Within ML-DFT-r2SCAN, the (130) surface of LiMg3Hg (Cmcm) is found to have a work function of 3.7 eV.